Predictions of a model fitted to DFT for possibly hypothetical materials:

copper, Ge at infinite dilution by ML-r2SCAN -> heat of solution from its element 0.05 eV